Machine-learning estimates, not calculations

Task: estimate the ML-HSE06 result for As_O–Al_Zn in wurtzite zinc oxide (space group P6₃mc) (remark: shallow levels aren't counted).
Answer: charge-state transition level (0/+1) referenced to the VBM 0.9 eV

Task: estimate the ML-estimated HSE06 result for v_O–La_Ge in tetragonal germanium dioxide (remark: shallow levels aren't counted).
Answer: charge-state transition level (−1/+1) referenced to the VBM 3.15 eV

Task: estimate the ML-predicted HSE06 result for C on Si's site next to interstitial Ni in 4H-SiC (space group P63mc) (remark: shallow levels aren't counted).
Answer: charge-state transition level (−1/0) referenced to the VBM 2.75 eV

Q: What does ML-HSE06 give for v_W–As_Se in 2H-tungsten diselenide (remark: shallow levels aren't counted)?
A: The charge-state transition level (0/+1) referenced to the VBM is 0.01 eV.